Estimated by a model fitted to DFT

P-3m1 Ge2Sb2Te5(0001) on P21/m HfSe3(001) | surrogate r2SCAN+rVV10 | W$_{sep}$ 0.3 J/m2
tetragonal MoO$_{2}$(100) with a CuAu(101) overlayer | surrogate r2SCAN+rVV10 | W$_{sep}$ 0.87 J/m2
Ti(0001) with a MoB$_{2}$(10-14) overlayer | surrogate r2SCAN+rVV10 | W$_{sep}$ 5.69 J/m2
ZrH$_{2}$(101) with a MnPt(001) overlayer | surrogate r2SCAN+rVV10 | W$_{sep}$ 2.75 J/m2